Surrogate-model predictions

Calculations on a film of NiGe(011) on YGe(001) with estimated r2SCAN+rVV10 yield a work of interfacial separation of 2.2 J m-2.